These calculated values have been blurred a little, so none is exact

rhombohedral perovskite LaAlO3, Ca-on-La substitution as a nearest neighbour of the N-on-O substitution / approximate HSE06 / energy gain upon Ca_La(-1) + N_O(+3) → Ca_La–N_O(+2) 0.94 eV
c-Si, boron in place of one silicon atom paired with a silicon vacancy / approximate HSE06 / fixed-charge binding energy for B_Si(-1) + v_Si(+1) → B_Si–v_Si(0) 0.6 eV
rutile SnO2, Ga_Sn-Zn_Sn pair / approximate HSE06 / binding energy with the Fermi level at the conduction band's bottom -0.74 eV
wurtzite AlN (P63mc), Ti at a site normally held by Al directly beside a single Li atom replacing Al / approximate HSE06 / association energy for Li_Al(-2) + Ti_Al(0) → Li_Al–Ti_Al(-2) 0.83 eV
rutile GeO2, Ga substituting for Ge paired with an extra, interstitial H atom / approximate HSE06 / binding energy (positive if they attract) (Fermi level at the valence band's top) 0.47 eV
polar orthorhombic HfO2, nearest-neighbour pair of Y substituting for Hf and C on the O sublattice / approximate HSE06 / binding energy (positive if they attract) (Fermi level at mid-gap) 0.39 eV
3C-SiC, empty Si lattice site paired with the Al_Si substitutional defect at nearest-neighbour distance / approximate HSE06 (remark: Al_Si–v_Si can rearrange into a lower defect; v_Si can rearrange into a lower defect) / fixed-charge binding energy (q = -2) -0.34 eV
cubic BN, complex of a H atom at an interstitial site and a H interstitial / approximate HSE06 / binding energy (positive if they attract) (H_i(+1) + H_i(+1) → H_i–H_i(+2)) -0.9 eV
β-Ga2O3 (C2/m), C on the O sublattice paired with Fe on the Ga sublattice at nearest-neighbour distance / approximate HSE06 / defect-pair binding energy for C_O(-1) + Fe_Ga(0) → C_O–Fe_Ga(-1) -0.23 eV
wurtzite GaN (P63mc), F on N's site next to Si on Ga's site / approximate HSE06 / binding energy at E_F = mid-gap -1.4 eV
zinc-blende AlAs, Si on Al's site next to a vacancy of As / approximate HSE06 (remark: Si_Al–v_As can rearrange into a lower defect) / defect-pair binding energy for Si_Al(+1) + v_As(-1) + e⁻ → Si_Al–v_As(-1) 1.2 eV
C-type Sc2O3, nearest-neighbor pair of a Zr_Sc substitution and Si replacing a Sc atom / approximate HSE06 / charge-neutral pair binding energy 0.45 eV
monoclinic ZrO2 (P21/c), substitutional yttrium on the zirconium sublattice next to a F_i interstitial / approximate HSE06 (remark: Y_Zr–F_i(0) can rearrange into a lower defect; the host may rearrange around Y_Zr–F_i(0); Y_Zr–F_i can rearrange into a lower defect; the host may rearrange around F_i(0); F_i can rearrange into a lower defect) / binding energy, neutral complex from neutral partners 2.22 eV
alpha-quartz SiO2 (P3221), Ga on Si's site next to Sn on Si's site / approximate HSE06 (remark: the host may rearrange around Ga_Si–Sn_Si(+1)) / binding energy (positive if they attract) (Ga_Si(+1) + Sn_Si(0) → Ga_Si–Sn_Si(+1)) 0.16 eV
2H-MoS2 (P63/mmc), O_S substitution beside a Nb_Mo substitution / approximate HSE06 / binding energy when E_F lies at mid-gap 0.19 eV
C (Fd-3m), substitutional Sn on the C site as a nearest neighbour of a single C vacancy / approximate HSE06 / defect-pair binding energy for Sn_C(0) + v_C(-1) → Sn_C–v_C(-1) 9.4 eV
CaF2 (Fm-3m), nearest-neighbour configuration of a vacancy left by a missing F atom and a vacant Ca site / approximate HSE06 (remark: the host may rearrange around v_Ca–v_F(+2); a lower state of v_Ca–v_F(+2) may be missing; the host may rearrange around v_Ca(+1); a lower state of v_Ca(+1) may be missing) / binding energy of the complex formed via v_Ca(+1) + v_F(+1) → v_Ca–v_F(+2) -0.14 eV
hafnon, HfSiO4, La_Hf substitution next to the O vacancy / approximate HSE06 / binding energy (positive if they attract) (La_Hf(-1) + v_O(0) → La_Hf–v_O(-1)) 0.98 eV
cubic GaAs, substitutional selenium on the arsenic sublattice paired with silicon on the arsenic site / approximate HSE06 / equilibrium binding energy at the valence band's top 0.57 eV
Hf0.5Zr0.5O2 in hafnia's polar orthorhombic form, with Hf and Zr in alternate (001) planes, complex of a La_Zr substitution and a W_Hf substitution / approximate HSE06 / fixed-charge binding energy for La_Zr(-1) + W_Hf(+1) → La_Zr–W_Hf(0) 0.81 eV
θ-Al2O3, Mg atom occupying an Al site paired with a V_Al vacancy / approximate HSE06 (remark: the host may rearrange around Mg_Al–v_Al(+1); Mg_Al–v_Al can rearrange into a lower defect; the host may rearrange around v_Al(+1)) / pair binding energy at total charge +1 0.2 eV
Cu2O (Pn-3m), vacant O site in the first coordination shell of Zn at a site normally held by Cu / approximate HSE06 / pair binding energy (Zn_Cu(-1) + v_O(0) → Zn_Cu–v_O(-1)) 0.27 eV
β-Si3N4, C_N-Ti_Si complex / approximate HSE06 / charge-conserving binding energy for C_N(+1) + Ti_Si(0) → C_N–Ti_Si(+1) -0.2 eV
zinc-blende SiGe, antimony atom occupying a silicon site beside substitutional phosphorus on the germanium sublattice, an ordered alloy / approximate HSE06 / defect-pair binding energy for P_Ge(+1) + Sb_Si(+1) + e⁻ → P_Ge–Sb_Si(+1) -0.29 eV